Machine-learning estimates, not calculations

## Pnnm Zr2Se(100) on P-3m1 CaZn2P2(0001)
estimated r²SCAN+rVV10 results
remark: this method failed a lab check: work of separation
work of separation: 1.06 J/m²

## cubic ZnSe(110)/cubic Rb2O(110) interface
estimated r²SCAN+rVV10 results
work of separation: 0.42 J/m²

## Fm-3m YSe(100) on P4/mmm TiAlN2(001) [rock salt (100)]
estimated r²SCAN+rVV10 results
work of separation: 0.94 J/m²

## tetragonal NbAs(103)/tetragonal Ba4As2O(001) interface
estimated r²SCAN+rVV10 results
remark: this method failed a lab check: work of separation
work of separation: 0.83 J/m²